All values below are estimates from a machine-learned model of what the named method would give, not calculations or measurements. Some random noise has been added.

The estimated r²SCAN+rVV10 data give the interfacial work of separation (both surfaces relaxed, impurity retained by the one that binds it more strongly) for the Pt(111)/Ga$_{2}$O$_{3}$(100) (β-gallia type) junction incorporating Mn at a coverage of 0.69 ML (remark: this method failed a lab check: a work of adhesion's change between two substrates) as 2.07 J m-2.
The estimated r2SCAN prediction for the relaxed work of adhesion of an interface holding 3.3 atoms of O per square nanometre between Ca(001) and WC-terminated ζ-Fe2N-type W$_{2}$C(110) (remark: not checked against measurements) is 1.9 J m-2.
For the relaxed separation work of an overlayer of Pd(001) on C-terminated tungsten carbide-type WC(0001) with F at 5.7 atoms per nm² at the buried interface (remark: not checked against measurements), estimated r2SCAN yields 1.93 J m-2.
In the estimated r²SCAN+rVV10 description of a film of Pd(001) on lithiophosphate-type Li$_{3}$PO$_{4}$(010) with 3.4 atoms/nm² of B at the interface (remark: this method failed a lab check: a work of adhesion's change between two substrates), the work of separation after relaxation is about 0.73 J m-2.
The work of separation for the Cu(111)/Al$_{2}$O$_{3}$(11-20) (corundum type) interface with Mn at a dose of 3.7e14 cm^-2 (remark: not checked against measurements), according to estimated r2SCAN, is 1.0 J m-2.
Applied to a layer of Al(001) on a substrate of ζ-Fe2N-type Mo$_{2}$C(110) with Si at 4.2 atoms per nm² sandwiched between them (remark: this method has passed no lab check, and failed one on pairs that react), estimated r²SCAN+rVV10 gives the film-substrate work of separation (including relaxation, with the impurity remaining on the surface where it is more stable) as 2.7 J m-2.
The relaxed work of separation that estimated r2SCAN assigns to the Pd(001)/fluorite-type CdF$_{2}$(111) interface with H at 0.20 monolayer coverage (remark: not checked against measurements) is 0.5 J m-2.
With the estimated r2SCAN functional, the work of separation for Ir(111) on M′-fergusonite-type YTaO$_{4}$(010) with B at an areal density of 11.2 nm^-2 between them (remark: not checked against measurements) works out to 1.3 J m-2.
Estimated r2SCAN predicts the relaxed work of separation (impurity left on the energetically preferred surface) for a film of Pb(001) on MnP-type NiSi(111) with 1.1e15 atoms/cm² of O at the interface (remark: not checked against measurements) to be 0.5 J m-2.
Density functional theory with estimated r²SCAN+rVV10 puts the interfacial work of separation for the Ru(0001)/tugarinovite-type MoO$_{2}$(100) interface after the addition of 8.5 N atoms per square nanometre (remark: this method has passed no lab check, and failed one on pairs that react) at 2.2 J m-2.
Estimated r²SCAN+rVV10 | a film of AgMg(110) on In$_{2}$O$_{3}$(110) (bixbyite type) with S at a coverage of 1/4 ML at the interface (remark: this method failed a lab check: a work of adhesion's change between two substrates) | work of separation (relaxed, with the impurity staying on whichever surface gives the lower energy) | 1.6 J m-2
[estimated r2SCAN] The relaxed interfacial work of separation for a film of Al(001) on molybdenum disilicide-type MoSi$_{2}$(001) with F at 0.17 monolayer coverage at the interface (remark: not checked against measurements) is 1.37 J m-2.
Note that the estimated r2SCAN relaxed work of separation (cost per unit area of detaching the film, with the impurity on the more favourable face) for the interface between Bi(0001) and wurtzite-type GaN(10-10) containing Si at an areal density of 2.3 nm^-2 (remark: not checked against measurements) is 0.8 J m-2.
Question: For the AgMg(110)-on-orthorhombic perovskite-type LaScO$_{3}$(100) interface carrying 7.7 atoms of Cl per square nanometre (remark: not checked against measurements), what is the work of separation in estimated r2SCAN? Answer: 0.7 J m-2.
For the NiAl(110)/rock salt-type HfN(001) interface after the addition of an amount of Mn equivalent to 3/4 ML (remark: not checked against measurements), we find the estimated r2SCAN separation energy per unit area (after relaxation, impurity kept on the side that minimizes the energy) to be about 3.3 J m-2.
For the Nb(110)/Ta-terminated CuAl2-type Ta$_{2}$B(001) stack with Cl at an areal density of 4.5 nm^-2 between the layers (remark: not checked against measurements), the estimated r2SCAN interfacial work of separation (both surfaces relaxed, impurity retained by the one that binds it more strongly) is about 1.20 J m-2.
If estimated r2SCAN is used for the interface between Ir(111) and K2NiF4-type Sr$_{2}$TiO$_{4}$(001) containing 1.0e15 Al atoms per square centimetre (remark: not checked against measurements), the resulting relaxed work of separation is 1.2 J m-2.
For an overlayer of Al(001) on molybdenum disilicide-type MoSi$_{2}$(001) with 10.9 atoms/nm² of H at the buried interface (remark: not checked against measurements), the interfacial work of separation (both surfaces relaxed, impurity retained by the one that binds it more strongly) at the estimated r2SCAN level of theory is 0.7 J m-2.
